Learned estimates of DFT results for materials that may not exist

Al$_4$Au$_3$Ba (P4/mmm, #123) by ML-r2SCAN -> estimated band gap 0.0 eV
amorphous Ge$_{30.6}$Sr$_{7.7}$O$_{47.5}$N$_{14.2}$ by ML-r2SCAN (remark: a learned potential made the glass) -> formation energy -1.9 eV/atom